Estimated by a model fitted to DFT

| Formula | Symmetry | Case | Functional | Remark | Result |
|---|---|---|---|---|---|
| wurtzite AlN | P63mc | B_Al-Fe_Al complex | ML-predicted HSE06 | shallow levels aren't counted | transition level above valence band (0/-1) 3.3 eV |
| h-BN | P63/mmc | nearest-neighbour pair of a single Si atom replacing B and one Mo atom in place of a host B atom | estimated HSE06 | shallow levels aren't counted | E(-1/-2) − E_VBM 5.34 eV |
| bixbyite Sc2O3 | - | Ge substituting for Sc beside F on the O site | estimated HSE06 | shallow levels aren't counted | transition level above valence band (-2/-4) 5.51 eV |
| molybdenite (MoS2) | P63/mmc | complex of zinc at a molybdenum site and substitutional zinc on the molybdenum sublattice | ML-estimated HSE06 | shallow levels aren't counted | ε(0/-1) above the valence band maximum 0.3 eV |